Surrogate-model predictions

## wurtzite ZnO [P63mc], Y_Zn-H_i pair
ML-estimated HSE06 results
binding energy (positive if they attract) (Y_Zn(+1) + H_i(+1) → Y_Zn–H_i(+2)): -0.4 eV

## 4H-SiC [P63mc], Ga at a C site beside substitutional Cl on the C sublattice
ML-HSE06 results
energy released by the reaction Cl_C(+3) + Ga_C(-1) → Cl_C–Ga_C(+2): 1.47 eV

## wurtzite GaN, Mn at a site normally held by Ga immediately neighbouring the Zr_Ga substitutional defect
estimated HSE06 results
E_B (neutral): 2.21 eV

## diamond cubic Si [Fd-3m], complex of Sb in place of one Si atom and a Na_i interstitial
ML-estimated HSE06 results
complex binding energy for total charge 0: -0.05 eV